ML estimates (not simulated directly):

We ran ML-r²SCAN with HSE06 band edges on Si(111) covered by Ta$_{5}$Sb$_{4}$ (remark: this method failed a lab check) and found that its n-type Schottky barrier is 0.48 eV.
When NiSi on 6H-SiC(000-1) is calculated with ML-r²SCAN with HSE06 band edges (remark: this method failed a lab check), the n-type Schottky barrier is 1.48 eV.
When Si(111) covered by RhAs, with segregated Ge is calculated with ML-r²SCAN with HSE06 band edges (remark: this method failed a lab check), the n-type Schottky barrier is 0.57 eV.
When AlGaN$_{2}$(000$\bar{1}$) covered by LaB$_{6}$ is calculated with ML-r²SCAN with HSE06 band edges (remark: this method failed a lab check), the n-type Schottky barrier is 1.85 eV.
We ran ML-r²SCAN with HSE06 band edges on Si(111) covered by Lu, with segregated C (remark: this method failed a lab check) and found that its n-type Schottky barrier is 0.24 eV.
When ScB12 on Si(110) is calculated with ML-r²SCAN with HSE06 band edges (remark: this method failed a lab check), the n-type Schottky barrier is 0.45 eV.
When β-Ga$_{2}$O$_{3}$($\bar{2}$01) covered by Ti$_{5}$Sn$_{3}$ is calculated with ML-r²SCAN with HSE06 band edges (remark: this method failed a lab check), the n-type Schottky barrier is -0.22 eV.
We ran ML-r²SCAN with HSE06 band edges on AlAs(110) covered by PtGa$_{2}$ (remark: this method failed a lab check) and found that its n-type Schottky barrier is 1.01 eV.
When BeTe(001) covered by V$_{3}$Pt is calculated with ML-r²SCAN with HSE06 band edges (remark: this method failed a lab check), the n-type Schottky barrier is 2.18 eV.
We ran ML-r²SCAN with HSE06 band edges on 6H-SiC(000$\bar{1}$) covered by Mo$_{3}$Ga (remark: this method failed a lab check) and found that its n-type Schottky barrier is 1.37 eV.
We ran ML-r²SCAN with HSE06 band edges on diamond(100) covered by In (remark: this method failed a lab check) and found that its n-type Schottky barrier is 4.52 eV.
We ran ML-r²SCAN with HSE06 band edges on Si(110) covered by Sc$_{3}$CoC$_{4}$, with segregated Ag (remark: this method failed a lab check) and found that its n-type Schottky barrier is 0.45 eV.
When AlN(0001) covered by Hf$_{3}$Ge$_{2}$ is calculated with ML-r²SCAN with HSE06 band edges (remark: this method failed a lab check), the n-type Schottky barrier is 2.05 eV.
When NbCr2 on AlAs(110) is calculated with ML-r²SCAN with HSE06 band edges (remark: this method failed a lab check), the n-type Schottky barrier is 0.68 eV.
We ran ML-r²SCAN with HSE06 band edges on α-Ga$_{2}$O$_{3}$(0001) covered by IrTe$_{2}$ (remark: this method failed a lab check) and found that its n-type Schottky barrier is 2.45 eV.
When Si(111) covered by Fe$_{3}$Si, with segregated Ag is calculated with ML-r²SCAN with HSE06 band edges (remark: this method failed a lab check), the n-type Schottky barrier is 0.45 eV.
When diamond(100) covered by HfAl$_{3}$ is calculated with ML-r²SCAN with HSE06 band edges (remark: this method failed a lab check), the n-type Schottky barrier is 4.14 eV.
We ran ML-r²SCAN with HSE06 band edges on Ga$_{2}$AsP(110) covered by Hf$_{2}$Au (remark: this method failed a lab check) and found that its n-type Schottky barrier is 0.89 eV.
We ran ML-r²SCAN with HSE06 band edges on Zr2Rh on Si(111) (remark: this method failed a lab check) and found that its n-type Schottky barrier is 0.35 eV.
We ran ML-r²SCAN with HSE06 band edges on Si(100) covered by ZrCu$_{5}$, with segregated Mg (remark: this method failed a lab check) and found that its n-type Schottky barrier is 0.29 eV.
When MgGa2 on Ge(111) is calculated with ML-r²SCAN with HSE06 band edges (remark: this method failed a lab check), the n-type Schottky barrier is 0.56 eV.
We ran ML-r²SCAN with HSE06 band edges on BAs(001) covered by Mo$_{3}$Ga (remark: this method failed a lab check) and found that its n-type Schottky barrier is 1.25 eV.
We ran ML-r²SCAN with HSE06 band edges on ScNi5 on Si(001) (remark: this method failed a lab check) and found that its n-type Schottky barrier is 0.39 eV.
When SiGe(100) covered by TiRu is calculated with ML-r²SCAN with HSE06 band edges (remark: this method failed a lab check), the n-type Schottky barrier is 0.57 eV.